{"compound": "orthorhombic ZnSiN₂(120)/trigonal HfS₂(0001) junction", "method": "ML-r2SCAN+rVV10 with HSE06 band edges", "valence offset (film less substrate) [eV]": -0.23}
{"compound": "(101) orthorhombic Cs₃VSe₄ surface", "space_group": "Pnma, orthorhombic", "system": "from the bulk band edges", "method": "ML-HSE06", "ionization energy [eV]": 4.82}
{"compound": "amorphous Zn66Sn21Ge13 oxide", "method": "ML-r2SCAN+rVV10", "remark": "a learned potential made the glass", "density [g/cm³]": 5.73}
{"compound": "tetragonal MgB₄", "space_group": "P4₁2₁2, tetragonal", "system": "B-site Si (SiB)", "method": "ML-r2SCAN with HSE06 band edges", "remark": "further charges may be stable", "transition level above valence band (+1/0) [eV]": 1.09}
{"compound": "(001) tetragonal YHoSi₂P₂Au₂ surface", "space_group": "I4/mmm, tetragonal", "method": "ML-r2SCAN", "work function [eV]": 4.83}
{"compound": "tetragonal BiO₂", "space_group": "I4/m, tetragonal", "method": "ML-r2SCAN", "phonon-limited resistivity at 300 K [μΩ cm]": 57}
{"compound": "InGaAs (18.75% In)/Al₀.₆₂₅Ga₀.₃₇₅As₀.₆₈₇₅P₀.₃₁₂₅ heterostructure, coherently strained to (110)-oriented GaAs", "method": "ML-HSE06+SOC", "remark": "this method failed a lab check", "electron barrier from the first layer into the second [eV]": 0.36}
{"compound": "trigonal Al₂Cu₁₂SnW₃", "space_group": "P3m1, trigonal", "method": "ML-r2SCAN", "plasma frequency [eV]": 3.23}